# ML estimates for real and hypothetical materials

ML-r2SCAN meta-GGA gives a (102)-oriented surface of CrFe2 (space group Pnma) a meta-GGA (r2SCAN) adsorption energy for *H of -0.83 eV.

ML-RPBE gives a (10-1)-oriented surface of Cd2K2Te3 (space group C2/c) an E_ads(O) from RPBE of 1.73 eV.

ML-RPBE predicts that a (011)-oriented surface of B2MnSr (space group P21/c) has an E_ads(S) from RPBE of -2.64 eV.

ML-RPBE predicts that a (011)-oriented surface of FeSi2Y (space group Cmcm) has an E_ads(H) from RPBE of -0.36 eV.

ML-r2SCAN meta-GGA gives a (111)-oriented surface of LaLiMo2O8 (space group P-1) a meta-GGA (r2SCAN) adsorption energy for *Cl of 0.87 eV.

ML-RPBE predicts that a (10-10)-oriented surface of AgLa3S7Sn (space group P63) has an E_ads(N) from RPBE of 1.52 eV.

ML-r2SCAN meta-GGA gives a (102)-oriented surface of AlB8Li4 (space group I4/mmm) a *H2O adsorption energy ΔE from r2SCAN of -0.99 eV.

ML-RPBE predicts that a (0001)-oriented surface of CuS6Ti3 (space group R-3) has an E_ads(O) from RPBE of 1.46 eV.

an ML model of the study of adsorption in HSE06 (starting from r²SCAN's structures) predicts that a (311)-oriented surface of CrIr7 (space group Fm-3m) has a HSE06 adsorption energy of S of -2.57 eV.

ML-RPBE gives a (001)-oriented surface of AlMnNiPt (space group I-4m2) an E_ads(C) from RPBE of 2.46 eV.

ML-BEEF-vdW, on RPBE's structures predicts that a (10-17)-oriented surface of AlPSe (space group R-3m) has a CO adsorption energy (BEEF-vdW) of -0.40 eV.

ML-RPBE gives a (021)-oriented surface of BaIn4Sn2 (space group Cmmm) an energy of adsorption of CO (GGA-RPBE) of -0.17 eV.

ML-r2SCAN meta-GGA gives a (131)-oriented surface of B2HfMo (space group Amm2) a meta-GGA (r2SCAN) adsorption energy for *F of -2.26 eV.

ML-RPBE gives a (100)-oriented surface of Hf3MgN4 (space group I4/mmm) an E_ads(S) from RPBE of -1.31 eV.

ML-RPBE gives a (201)-oriented surface of Pd2STm2 (space group P4/mbm) an E_ads(N) from RPBE of -0.16 eV.

ML-RPBE predicts that a (103)-oriented surface of Ga3LiRh4 (space group I4/mmm) has an E_ads(H) from RPBE of -0.48 eV.

ML-RPBE gives a (31-3)-oriented surface of Ag2BeGeS3Se (space group Cm) an energy of adsorption of OH (GGA-RPBE) of 0.29 eV.

ML-RPBE gives a (001)-oriented surface of Hf2O6Si (space group Pbcn) an energy of adsorption of OH (GGA-RPBE) of 1.44 eV.

ML-RPBE predicts that a (01-12)-oriented surface of AgGa4InMg15Sc (space group R-3m) has an energy of adsorption of OOH (GGA-RPBE) of 2.03 eV.

ML-RPBE gives a (001)-oriented surface of Ni2V (space group I4/mmm) an E_ads(O) from RPBE of -0.66 eV.

an ML model of the study of adsorption in HSE06+D4 (starting from r²SCAN's structures) predicts that a (001)-oriented surface of PbSnTe3 (space group Pnma) has an energy of adsorption of hydrogen from D4-corrected HSE06 of 0.45 eV.

ML-RPBE predicts that a (111)-oriented surface of Rh7Si6Zn4 (space group Im-3m) has an E_ads(O) from RPBE of -0.12 eV.

an ML model of the study of adsorption in HSE06+D4 (starting from r²SCAN's structures) gives a (110)-oriented surface of pentatitanium trisilicide (space group C2/m) an energy of adsorption of hydrogen from D4-corrected HSE06 of -1.40 eV.

an ML model of the study of adsorption in HSE06+D4 (starting from r²SCAN's structures) predicts that a (0001)-oriented surface of lanthanum sulfide (space group R-3c) has an energy of adsorption of CO from the D4-corrected HSE06 hybrid functional of -0.24 eV.